Surrogate-model predictions

We ran ML-estimated r2SCAN+rVV10 on the tetragonal Ti$_5$Se$_4$(100)/cubic Si(111) interface (remark: this method failed a lab check: work of separation) and found that its interfacial work of separation is 1.41 J/m².